Q: What does ML-r2SCAN+rVV10 give for amorphous Ni88B6Ti6 oxide (remark: a learned potential made the glass)?
A: The modulus of elasticity is 103 GPa.

Task: estimate the ML-r2SCAN+rVV10 with HSE06 band edges result for Pm-3m NbRh3(100) on Pnma Ca2Si(100) (remark: this method failed a lab check).
Answer: barrier height Φ<sub>Bn</sub> 0.14 eV